Provenance: each value below was estimated by a machine-learned model emulating the named method, and none was calculated or measured. Some random noise has been added.

The ML-r²SCAN prediction for the film-substrate work of separation (including relaxation, with the impurity remaining on the surface where it is more stable) of the Sr (001)/Ti-terminated Ti$_5$Si$_3$ (0001) boundary decorated with 8.4e14 atoms/cm² of Cl (remark: not checked against measurements) is 0.72 J/m2.
The value we adopt for the ML-r²SCAN relaxed work of separation (impurity left on the energetically preferred surface) of Ni (111) bonded to Pt-terminated PtCoO$_2$ (0001) with 12.5 atoms/nm² of B in between (remark: not checked against measurements) is 4.70 J/m2.
Q: What is the ML-r²SCAN relaxed separation work (lower of the values for leaving the impurity on the film or on the substrate) for the Os (0001)/Pd$_2$Si (11$\bar{2}$1) interface with H impurities at 7.5e14 cm⁻² (remark: not checked against measurements)? A: about 2.29 J/m2.
System: Ga (010) in contact with WSi-terminated W$_5$Si$_3$ (110) across an interface containing 4.0e14 O atoms per square centimetre (remark: not checked against measurements); functional: ML-r²SCAN; relaxed separation work: 1.9 J/m2.
For the Al$_3$Sc (111)/Al-terminated Ta$_2$AlC (0001) interface with O at a coverage of 0.38 ML (remark: this method has passed no lab check, and failed one on pairs that react), the ML-r²SCAN+rVV10 work of separation is 1.8 J/m2.
In ML-r²SCAN, the relaxed film-substrate work of separation associated with N-terminated ε-TaN-structured TaN (11$\bar{2}$1) coated with Ni (001), with a sheet density of 2.9e14 O atoms per cm² at the boundary (remark: not checked against measurements) is 2.3 J/m2.
As for Tl (0001) bonded to MoSi$_2$ (001) with 12.7 atoms of H per square nanometre in between (remark: not checked against measurements), the relaxed separation work (lower of the values for leaving the impurity on the film or on the substrate) with ML-r²SCAN comes out at 0.45 J/m2.
Using ML-r²SCAN+rVV10, we find that the relaxed film-substrate work of separation for Rh (001) on rutile-structured TiO$_2$ (110) with an amount of C equivalent to 0.59 ML trapped beneath the film (remark: this method failed a lab check: a work of adhesion's change between two substrates) is 1.20 J/m2.
The relaxed adhesion energy (work per area to split the interface, minimized over which surface keeps the impurity) that ML-r²SCAN+rVV10 assigns to Bi (0001) on ZrSiO$_4$ (101) with O at a dose of 6.8e14 cm^-2 between them (remark: this method failed a lab check: a work of adhesion's change between two substrates) is 0.5 J/m2.
ML-r²SCAN+rVV10 predicts the relaxed separation work (lower of the values for leaving the impurity on the film or on the substrate) for TiAl (101) deposited over a sheet density of 1.3e15 H atoms per cm² on IrO$_2$ (100) (remark: this method has passed no lab check, and failed one on pairs that react) to be about 4.23 J/m2.
In ML-r²SCAN+rVV10, the relaxed work of separation associated with Cu$_3$Au (111) on AlF$_3$ (10$\bar{1}$0) with Cl at an areal density of 7.5 nm^-2 where the two meet (remark: this method failed a lab check: a work of adhesion's change between two substrates) is about 0.40 J/m2.
Entry for a layer of Pd (111) on a substrate of PtCoO$_2$ (11$\bar{2}$0) with N at 1/4 monolayer coverage sandwiched between them (remark: not checked against measurements): ML-r²SCAN relaxed separation work (lower of the values for leaving the impurity on the film or on the substrate) = 2.1 J/m2.
When the Cu (111)/B-terminated MgB$_2$ (10$\bar{1}$4) stack with 0.28 ML of Cr between the layers (remark: not checked against measurements) is treated with ML-r²SCAN, the relaxed work of separation (impurity left on the energetically preferred surface) is 2.09 J/m2.
